- SiCa4Pd2 (space group Ima2, No. 46): ML-r²SCAN states at the Fermi level 0.45 per eV per atom